## BiCrGeO5 in P-1
ML-HSE06 results
heat of formation: -1.75 eV atom⁻¹

## ScSi/AlGaN2(0001) stack
ML-r2SCAN results
interface energy E_int: -0.30 J m-2

## silicon-carbon-hydrogen glass (66 at.% Si, 5 at.% C and 29 at.% H, 2.216 g/cm3)
ML-r²SCAN+rVV10 results
remark: a learned potential made the glass
Young's modulus E: 94 GPa

## YFe5Si2(0 1 1) surface in Immm
ML-r2SCAN results
surface energy: 2.06 J m-2

## Ca8Sn2Ge3WO16 in P-1, at 300 K
ML-r²SCAN+U results
lattice thermal conductivity κ_l in the absence of isotopic disorder: 2.18 W m⁻¹ K⁻¹

## tetragonal Nb5Se4(110)/trigonal SrMg2Sb2(10-11) interface, fit 2
ML-r²SCAN+rVV10 results
remark: this method failed a lab check
work of separation W_sep: 0.66 J m-2

## LaTa2Sb2(1 0 3) surface in I4/mmm
an ML model of the study of adsorption in HSE06 (starting from r²SCAN's structures) results
HSE06 ΔE_ads(S): -2.64 eV

## tetragonal Sn(110)/orthorhombic Ta3S2(010) interface
ML-r²SCAN+rVV10 results
remark: this method failed a lab check
work of separation W_sep: 0.46 J m-2

## 1L-GaSe in contact with Nb(110)
ML-r²SCAN+rVV10 results
work of adhesion W_adh for rigid separation: 3.68 J m-2

## Sc3NiSi2 in Pnma
ML-r2SCAN results
estimated band gap E_g: 0.00 eV

## B6H12S2 in P-1, H vacancy
ML-HSE06 results
remark: further charges may be stable
trap level E_t − E_v (0/1-): 4.64 eV

## Zn4VAs4 in P-1, neutral As vacancy (Vac(As)), μ_As at the As-rich limit
ML-r2SCAN results
energy of formation: 1.81 eV

## W in Im-3m, dilute In solute
ML-r2SCAN results
enthalpy of solution from the pure element: 1.98 eV

## Sr3Nb3Co9As4Pd7(1 0 2) surface in Pmmm
ML-RPBE results
CO adsorption energy (RPBE): -1.74 eV

## scandium aluminum oxynitride glass (Al/(Sc+Al) = 0.09, N/(N+O) = 0.34)
an ML model of a learned potential results
mass per unit volume: 3.86 g/cm^3

## Ge0.4Te0.39Si0.16S0.05 glass
an ML model of a learned potential results
mass per unit volume: 4.67 g/cm^3

## ordered Sc2Se1.5S1.5 in Cm
ML-r2SCAN results
remark: without LO-TO splitting
highest-frequency Γ mode without LO–TO splitting: 335 cm-1

## CdNiF4 in Cmc21, at 300 K
ML-r²SCAN+U results
lattice thermal conductivity κ_l in the absence of isotopic disorder: 2.69 W m⁻¹ K⁻¹

## Al0.72Mg0.23W0.05O1.46 glass
ML-r2SCAN results
remark: a learned potential made the glass
dielectric constant κ (static): 9.1

## rhombohedral SrZrN2(10-14) with a hexagonal MoS2(0001) overlayer, fit 2
ML-r²SCAN+rVV10 with HSE06 band edges results
VBO (MoS2 relative to SrZrN2): -0.78 eV

## BiInTeS in R3m
ML-r2SCAN results
Drude plasma frequency: 0.81 eV

## Zr24Ti8CrBi5 in Immm, (013) surface
ML-r2SCAN results
surface energy: 1.59 J m-2

## TaIr/AlGaAs2(110) stack
ML-r²SCAN with HSE06 band edges results
remark: this method failed a lab check
electron injection barrier: 0.76 eV

## HfAuS in P4/nmm, neutral Hf vacancy (V(Hf)), μ_Hf at the Hf-rich limit
ML-r2SCAN results
energy of formation: 2.01 eV